Estimates from a network trained on simulations for real and hypothetical materials (not simulated directly).

ML-r²SCAN run on Ca₅HfSeN₄ (Cmcm, No. 63) finished: mean electron mass = 0.55 electron masses
ML-r²SCAN+rVV10 run on GaScTe₃ (P2₁/m, No. 11) finished: mean electron mass = 0.53 electron masses
ML-r²SCAN run on Li₂Ni(CO₃)₂ (P2₁/c, No. 14) finished: mean electron mass = 15.8 electron masses
ML-r²SCAN run on KBa₂NaAs₂O₈ (P-3m1, No. 164) finished: mean electron mass = 0.45 electron masses